Learned estimates of DFT results for real and hypothetical materials (not first-principles results)

We ran ML-r2SCAN+rVV10 on amorphous In42Sn32Hf18La8 oxide (remark: a learned potential made the glass) and found that its Young's modulus is 116 GPa.

We ran ML-r2SCAN+rVV10 on Ba₉Sn₆₄Te₂₇ glass (remark: a learned potential made the glass) and found that its Young's modulus is 34.0 GPa.

When Ga₀.₅₃Sr₀.₂₄W₀.₂₃O₀.₇₄N₀.₆₅₆ glass is calculated with ML-r2SCAN+rVV10 (remark: a learned potential made the glass), the Young's modulus is 82 GPa.

When amorphous Al76In24 oxynitride with 33% N is calculated with ML-r2SCAN+rVV10 (remark: a learned potential made the glass), the Young's modulus is 158 GPa.

When 67.4HfO₂-18.3TiO₂-8Ta₂O₅-6.3Bi₂O₃ glass (mol%) is calculated with ML-r2SCAN+rVV10 (remark: a learned potential made the glass), the Young's modulus is 124 GPa.

When Ni₄₈B₃₆Ge₁₆ glass is calculated with ML-DFT-r2SCAN (remark: a learned potential made the glass; the modulus is about 15% above a fully relaxed glass's), the Young's modulus is 136 GPa.

When amorphous Ni63Si37 at 2.618 g/cm³ is calculated with ML-r2SCAN+rVV10 (remark: a learned potential made the glass), the Young's modulus is 181 GPa.

We ran ML-r2SCAN+rVV10 on 60.7ZnO-12.4Ga₂O₃-19.1ZrO₂-7.9SnO₂ glass (mol%) (remark: a learned potential made the glass) and found that its Young's modulus is 107 GPa.

When 66.7B₂O₃-18.3SiO₂-15ZrO₂ glass (mol%) is calculated with ML-r2SCAN+rVV10 (remark: a learned potential made the glass), the Young's modulus is 36.9 GPa.

When amorphous Ta91Nb9 oxide is calculated with ML-r2SCAN+rVV10 (remark: a learned potential made the glass), the Young's modulus is 90 GPa.

We ran ML-r2SCAN+rVV10 on amorphous Hf70Sr30 oxide (remark: a learned potential made the glass) and found that its Young's modulus is 107 GPa.

When As₂₁Ge₁₆P₁₁S₅₂ glass is calculated with ML-r2SCAN+rVV10 (remark: a learned potential made the glass), the Young's modulus is 18.9 GPa.

When non-crystalline Ga₉₀Zr₁₀ (mass density 2.433 g cm⁻³) is calculated with ML-r2SCAN+rVV10 (remark: a learned potential made the glass), the Young's modulus is 93 GPa.

When Mg₀.₅₃Y₀.₄₇O₀.₉₁₄N₀.₂₁₄ glass is calculated with ML-r2SCAN+rVV10 (remark: a learned potential made the glass), the Young's modulus is 113 GPa.

We ran ML-r2SCAN+rVV10 on Sb₄₀Ge₁₆Se₄₄ glass (remark: a learned potential made the glass) and found that its Young's modulus is 24.4 GPa.

We ran ML-r2SCAN+rVV10 on 60.5TiO₂-23.5La₂O₃-9.9SiO₂-6.2BaO glass (mol%) (remark: a learned potential made the glass) and found that its Young's modulus is 90 GPa.

When 62.6Bi₂O₃-37.4SiO₂ glass (mol%) is calculated with ML-r2SCAN+rVV10 (remark: a learned potential made the glass), the Young's modulus is 49.2 GPa.

We ran ML-r2SCAN+rVV10 on Ge₂₇Sb₁₇Se₁₈Te₃₈ glass (remark: a learned potential made the glass) and found that its Young's modulus is 23.2 GPa.

When B₄₅C₃₇H₁₈ glass (mass density 2.522 g cm⁻³) is calculated with ML-r2SCAN+rVV10 (remark: a learned potential made the glass), the Young's modulus is 375 GPa.

We ran ML-r2SCAN+rVV10 on In₁₇As₂Se₇₄Te₇ glass (remark: a learned potential made the glass) and found that its Young's modulus is 20.3 GPa.

We ran ML-r2SCAN+rVV10 on 41.8Bi₂O₃-40Ta₂O₅-18.2TiO₂ glass (mol%) (remark: a learned potential made the glass) and found that its Young's modulus is 70 GPa.

When amorphous Hf96Co4 oxide is calculated with ML-r2SCAN+rVV10 (remark: a learned potential made the glass), the Young's modulus is 150 GPa.

When amorphous Zr19Se81 is calculated with ML-r2SCAN+rVV10 (remark: a learned potential made the glass), the Young's modulus is 21.4 GPa.

When amorphous Si73Ni18Ti9 oxide is calculated with ML-r2SCAN+rVV10 (remark: a learned potential made the glass), the Young's modulus is 65 GPa.